Estimates from a network trained on simulations for known or invented materials (not first-principles results).

Q: What does ML-r2SCAN give for BaAuAl [#129]?
A: The Drude plasma frequency is 3.9 eV.

Task: estimate the ML-r2SCAN result for CaNi3Zn2 [#65].
Answer: Drude plasma frequency 4.5 eV

Task: estimate the ML-r2SCAN result for La5Y5Mn2Si10Ru3 [#139].
Answer: Drude plasma frequency 1.6 eV

Q: What does ML-r2SCAN give for Cs2La8Sc5Ga2Co2C6 [#64]?
A: The Drude plasma frequency is 1.5 eV.

Task: estimate the ML-r2SCAN result for Nb7Fe6 [R-3m].
Answer: Drude plasma frequency 2.2 eV

Task: estimate the ML-r2SCAN result for Mn4Co15Sb [#123].
Answer: Drude plasma frequency 4.1 eV

Q: What does ML-r2SCAN give for Ca2MgIn3Ga3 [#157]?
A: The Drude plasma frequency is 3.8 eV.

Task: estimate the ML-r2SCAN+rVV10 result for La6Sb3As2Se [#12].
Answer: Drude plasma frequency 2.7 eV